Estimated by a model fitted to DFT

Crystal	Functional	Remark	Result
Pb(001) deposited on VN(001)	ML-r²SCAN+rVV10	this method has passed no lab check, and failed one on pairs that react	separation work 0.82 J/m2
P63/mmc Dy(0001) on Pm-3m SrTl(111)	ML-r²SCAN+rVV10	-	ideal work of separation (W_sep) 1.73 J/m2
LaMg3(110) [Fm-3m]/Ti2GaC(0001) [P63/mmc]	ML-r²SCAN+rVV10	-	ideal work of separation (W_sep) 2.73 J/m2
Mo(111) [Im-3m]/PrB6(111) [Pm-3m]	ML-r²SCAN+rVV10	-	ideal work of separation (W_sep) 3.13 J/m2
Ge(110) [Fd-3m]/InN(11-20) [P63mc]	ML-r²SCAN+rVV10	-	ideal work of separation (W_sep) 1.8 J/m2
BaZnO2(01-12) [P3121]/UO3(100) [Pm-3m]	ML-r²SCAN+rVV10	-	ideal work of separation (W_sep) 1.72 J/m2
Ni3C(01-12) [R-3c]/HfH2(101) [I4/mmm]	ML-r²SCAN+rVV10	-	ideal work of separation (W_sep) 3.33 J/m2
I41/amd Sn(100) on P43212 Y2Ge2O7(001)	ML-r²SCAN+rVV10	this method failed a lab check: work of separation	ideal work of separation (W_sep) 0.7 J/m2